Surrogate-model predictions

| crystal | method | remark | work of separation [J/m2] |
|---|---|---|---|
| hexagonal AuSn(10-10) on top of hexagonal Ta₂GaC(0001) | estimated r2SCAN+rVV10 | - | 3.2 |
| Td-TaIrTe₄(001) on top of δ-ZnCl₂(100) | estimated r2SCAN+rVV10 | this method failed a lab check: work of separation | 0.4 |
| orthorhombic IrGe(011) on top of hexagonal LiPd(0001) | estimated r2SCAN+rVV10 | - | 2.5 |
| P4mm BaTiO3(100) on I4/mmm Ba2SnO4(001) | estimated r2SCAN+rVV10 | - | 2.8 |
| α2-Ti₃Al(0001) on top of orthorhombic TlI(010) | estimated r2SCAN+rVV10 | this method failed a lab check: work of separation | 1.4 |
| hexagonal Ru(0001) on top of tetragonal Ni₂B(211) | estimated r2SCAN+rVV10 | - | 4.9 |
| orthorhombic YGe(010) on top of tetragonal TaO₂(110) | estimated r2SCAN+rVV10 | - | 1.8 |
| CuZn(110) deposited on Ti-terminated Ti₃SiC₂(0001) | estimated r2SCAN+rVV10 | this method has passed no lab check, and failed one on pairs that react | 3.9 |
| cubic HoTe(100) on top of WC-type MoP(10-10) | estimated r2SCAN+rVV10 | - | 1.7 |
| Sr(111) deposited on Mg-terminated KMgF₃(001) | estimated r2SCAN+rVV10 | this method failed a lab check: a work of adhesion's change between two substrates | 0.4 |
| rock-salt InTe(100) on top of hexagonal LiO(10-12) | estimated r2SCAN+rVV10 | this method failed a lab check: work of separation | 0.9 |
| Fm-3m Co2MnSn(111) on Fd-3m LuRh2(100) | estimated r2SCAN+rVV10 | - | 4.1 |